Estimates, from a fitted model

ML-estimated highest optical mode frequency [cm⁻¹]:
gold monosulfide = 350
Ni3Sn2Pd2 = 250
Rb2Pd3O4 = 650
Rb2Ga2Cl6 = 360
Zn3P1.99As0.01O8 = 1200
Cs2PtN2 = 1100
Co2PHO5 = 2600
LaZn0.048Cd0.752Bi2 = 130
Na2SiP4O13 = 1300
Ba2Cd3Si4 = 340
GdAu3 = 150
Sm3Si2Cl3S7 = 560
SbBr5 = 270
TmZnO3 = 660
RbGa(NH2)4 = 3300
RbCrS2 = 350
Gd2NSn3 = 350
Ti2Li0.4Cu0.6O4 = 780
SrSe2 = 240
ZnIn2P2O7 = 1100
Ba2AsCl = 170
K1.99Na0.01O2 = 770
Co0.962Ba0.038O = 440
TaCoS2 = 430
Na3H7Ru0.9Mg0.1 [P42/mnm] = 1800
Cs2LiZn(InN)6 = 610
Sr3CaTi4O12 = 770
zinc metagermanate = 720
LiPr2OsO6 = 750
Fe2CrNiO6 = 690
Sr4Co2P4H2O17 = 1800
KIn2Au = 170